Predictions of a model fitted to DFT (not first-principles results).

Compound  Symmetry  Functional  ħω_p [eV]
La2Pd2Sn  C2/m  ML-r²SCAN  2.13